Estimates for ideal, clean interfaces

compound, theory, remark, interfacial work of separation [J/m2]
Pm-3m PdCu3(111) on R-3m Sb2Te3(0001), ML-predicted r²SCAN+rVV10, this method failed a lab check: work of separation, 1.16